Surrogate-model predictions

BN (boron nitride) (F-43m), P–Cd defect pair (P_B–Cd_B)
functional: ML-estimated HSE06
remark: shallow levels aren't counted
transition level above valence band (+1/-1): 4.87 eV

Si (silicon), Zn–Ag defect pair (Zn_Si–Ag_Si)
functional: surrogate HSE06
binding energy (positive if they attract) (Ag_Si(+1) + Zn_Si(0) → Ag_Si–Zn_Si(+1)): 1.73 eV

cubic yttrium(III) oxide, N–N defect pair (N_O–N_O)
functional: ML-predicted HSE06
binding energy (positive if they attract) (between neutral defects): 0.96 eV

α-quartz silicon dioxide, Y–C defect pair (Y_Si–C_O)
functional: ML-HSE06
binding energy (positive if they attract) (C_O(+2) + Y_Si(+1) → C_O–Y_Si(+3)): 5.22 eV

HfSiO4 (I41/amd), C on Hf's site next to Hf on Si's site
functional: ML-estimated HSE06
remark: shallow levels aren't counted
transition level above valence band (+2/+1): 0.56 eV

C (carbon) (Fd-3m), K–As defect pair (K_i–As_C)
functional: ML-predicted HSE06
binding energy (positive if they attract) (Fermi level at the valence band's top): -1.36 eV

rhombohedral lanthanum aluminum oxide, diffusion of interstitial Pt, charge state +1
functional: ML-predicted r²SCAN
migration barrier: 1.9 eV

zinc-blende GaAs (F-43m), Mg on Ga's site next to interstitial Cl
functional: ML-estimated HSE06
remark: shallow levels aren't counted
transition level below conduction band (0/-2): 0.3 eV

bromellite (beryllia), Na–vacancy defect pair (Na_i–V_Be)
functional: ML-HSE06
binding energy (positive if they attract) (v_Be(-2) + Na_i(+1) → v_Be–Na_i(-1)): 3.01 eV

4H-SiC (P63mc), S on Si's site next to interstitial N
functional: estimated HSE06
remark: shallow levels aren't counted
transition level below conduction band (+2/+1): 2.92 eV

α-Al2O3 (R-3c), Ca on Al's site next to Sn on Al's site
functional: ML-estimated HSE06
binding energy (positive if they attract) (Ca_Al(0) + Sn_Al(+1) → Ca_Al–Sn_Al(+1)): 0.29 eV

ZnO (zinc(II) oxide), Ti–Cl defect pair (Ti_Zn–Cl_O)
functional: ML-HSE06
binding energy (positive if they attract) (Cl_O(+1) + Ti_Zn(+1) → Cl_O–Ti_Zn(+2)): -0.77 eV